{"compound": "ZnMoLaHf", "space_group": "P4mm", "method": "ML-r²SCAN", "universal anisotropy index (5G_V/G_R + K_V/K_R − 6)": 0.52}
{"compound": "AuPdNi", "space_group": "P4/nmm", "method": "ML-r²SCAN", "universal anisotropy index (5G_V/G_R + K_V/K_R − 6)": 1.37}